Neural-network predictions (not calculations)

crystal & method & remark & result \\
\hline
Hg0.625Cd0.375S0.125Te0.875/Hg0.375Cd0.625S0.25Te0.75 heterostructure, coherently strained to (001)-oriented CdTe & ML-HSE06+SOC & this method failed a lab check & electron barrier from Hg0.625Cd0.375S0.125Te0.875 into Hg0.375Cd0.625S0.25Te0.75 0.2 eV \\
AlSb0.4375As0.5625/Ga0.125Al0.875As heterostructure, coherently strained to (001)-oriented GaAs & ML-HSE06+SOC & this method failed a lab check & electron barrier from AlAs0.5625Sb0.4375 into Al0.875Ga0.125As 0.1 eV \\
Al0.4375In0.5625P/Ga0.125Al0.875As heterostructure, coherently strained to (001)-oriented Si & ML-HSE06+SOC & this method failed a lab check & electron barrier from In0.5625Al0.4375P into Al0.875Ga0.125As 0.0 eV \\
In0.125Al0.875As0.375P0.625/Al0.375Ga0.625As0.8125P0.1875 heterostructure, coherently strained to (001)-oriented GaP & ML-HSE06+SOC & this method failed a lab check & electron barrier from In0.125Al0.875As0.375P0.625 into Al0.375Ga0.625As0.8125P0.1875 0.3 eV \\